These calculated values have been blurred a little, so none is exact

formula; space group; case; method; remark; result
InP; F-43m; +1 state of interstitially diffusing Fe, zinc-blende, unpaired electrons: 3; approximate r2SCAN; The search reached its limit of time before it had tried every likely hop, so a lower path is likelier than usual; kinetic barrier to long-range diffusion (in all three dimensions) 0.41 eV
zinc-blende AlAs; -; interstitial Au atoms in charge state -1; approximate HSE06; -; migration enthalpy (in all three dimensions) 1.08 eV
rhombohedral LaAlO3; -; Br interstitial, q = -1; approximate r2SCAN; -; kinetic barrier to long-range diffusion (in all three dimensions) 1.4 eV
θ-Al2O3; -; mobile interstitial Au in the -1 charge state; approximate r2SCAN; In r2SCAN a form with the displaced host atom further from the guest, or the host further rearranged, lies up to 0.5 eV below the lowest compact form; migration enthalpy (along [0 1 0]) 0.99 eV
CdTe; F-43m; interstitially diffusing Pd in the 0 charge state, zinc-blende; approximate r2SCAN; -; migration barrier (in all three dimensions) 0.41 eV
fcc Pt; -; interstitially diffusing He; approximate r2SCAN; -; diffusion barrier (in all three dimensions) 0.29 eV
La2O3; P-3m1; Cl(O) diffusing via V(O) with charge +1, hexagonal; approximate HSE06; "If the spin changes on the way, to 2 unpaired electrons, the barrier in r2SCAN could be as low as 2.40 eV; If the spin changes on the way, to 2 unpaired electrons, the barrier in HSE06 could be as low as 2.57 eV"; migration barrier (within the (0 0 1) plane) 2.26 eV
SnO2; -; P(i)(+3), rutile; approximate HSE06; At the lowest form or the saddle a carrier is only weakly bound, and spreads over much of the supercell; energy barrier for diffusion (excluding formation) (along [0 0 1]) 1.69 eV
In0.5Ga0.5As, with In and Ga in alternate (001) planes (the real alloy is mostly random); -; interstitially diffusing Cr in charge state +1, unpaired electrons: 5; approximate HSE06; -; hopping barrier for long-range diffusion (within the (0 0 1) plane) 0.73 eV
TiO2; P42/mnm; H migration by the interstitial mechanism, rutile, charge +1; approximate r2SCAN; The test that the top is a first-order saddle didn't settle; migration barrier (along [0 0 1]) 0.54 eV
GeO2; P3121; N_O-V_O pair with charge -1, α-quartz; approximate HSE06; At the highest saddle the closed shell isn't the lowest electronic state; migration enthalpy (in all three dimensions) 3.94 eV
Ru; P63/mmc; F migration by the interstitial mechanism, hcp; approximate r2SCAN; -; activation energy for migration (along [0 0 1]) 0.61 eV
Y2O3; -; Ta interstitial in charge state +5, bixbyite; approximate HSE06; "r2SCAN's barrier changed by -0.42 eV from the smaller supercell to the larger, so it may not be converged in the cell's size; In r2SCAN a form with the displaced host atom further from the guest, or the host further rearranged, lies up to 0.8 eV below the lowest compact form"; energy barrier for diffusion (excluding formation) (in all three dimensions) 1.99 eV
C; Fd-3m; Pt migration by the interstitial mechanism, diamond-cubic, charge 0; approximate r2SCAN; -; activation energy for migration (in all three dimensions) 5.29 eV
zinc-blende GaP; -; Br atom at an interstitial site [-1]; approximate HSE06; The lowest form's or the saddle's largest moves, in the smaller cell and then in HSE06, add up to over 0.8 Å, so HSE06's value is less sure; energy barrier for diffusion (excluding formation) (in all three dimensions) 0.85 eV
ZnS; F-43m; Ge migration by the interstitial mechanism, zinc-blende, charge 0; approximate r2SCAN; -; hopping barrier for long-range diffusion (in all three dimensions) 0.37 eV